Estimated by a model fitted to DFT

V (110)/Mg-terminated aluminium diboride-structured MgB2 (0001) stack | ML-r2SCAN+rVV10 (remark: this method has passed no lab check, and failed one on pairs that react) | work of separation 2.85 J/m²
film of Im-3m Ta (110) on Pnma PdGe (011) | ML-r2SCAN+rVV10 | work of separation 3.46 J/m²
Fddd TiSi2(111) on P4/mmm CoPt(101) | ML-r2SCAN+rVV10 | work of separation 3.42 J/m²
film of Immm K2PtS2 (011) on I-42d AgGaS2 (101) | ML-r2SCAN+rVV10 | work of separation 0.64 J/m²
P-62m CaAgP(10-10) on P63/mmc GaS(0001) | ML-r2SCAN+rVV10 | work of separation 0.47 J/m²
film of Cmcm Zr3AlN (021) on Pbca PdSe2 (001) | ML-r2SCAN+rVV10 (remark: this method failed a lab check: work of separation) | work of separation 2.75 J/m²
P63/mmc Tc(10-11) on I41/amd HfSiO4(110) | ML-r2SCAN+rVV10 (remark: this method failed a lab check: work of separation) | work of separation 1.56 J/m²
Sb (0001)/Ta-terminated TaN (10−12) (tungsten carbide type) stack | ML-r2SCAN+rVV10 (remark: this method has passed no lab check, and failed one on pairs that react) | work of separation 2.43 J/m²
film of Fm-3m ThN (100) on Im-3m Fe (110) | ML-r2SCAN+rVV10 | work of separation 2.67 J/m²
Cu (001)/Mg-terminated cubic perovskite-structured KMgF3 (001) stack | ML-r2SCAN+rVV10 (remark: this method failed a lab check: a work of adhesion's change between two substrates) | work of separation 0.5 J/m²
film of P63/mmc AuSn (0001) on R-3m YOF (0001) | ML-r2SCAN+rVV10 (remark: this method failed a lab check: work of separation) | work of separation 0.02 J/m²
film of I4/mcm Mo5Ge3 (101) on Pm-3m YPd3 (111) | ML-r2SCAN+rVV10 | work of separation 3.19 J/m²
film of Im-3m Cr (100) on Cmcm Y3Ge4 (001) | ML-r2SCAN+rVV10 | work of separation 2.44 J/m²
film of Pm-3m Sc3InN (111) on Pm-3n Nb3Ge (111) | ML-r2SCAN+rVV10 | work of separation 2.89 J/m²
film of P6/mmm YSi2 (11-20) on Fm-3m Co2FeGa (111) | ML-r2SCAN+rVV10 | work of separation 4.18 J/m²
film of P63/mmc Ti2AlN (0001) on Cmcm HfGe2 (010) | ML-r2SCAN+rVV10 | work of separation 4.63 J/m²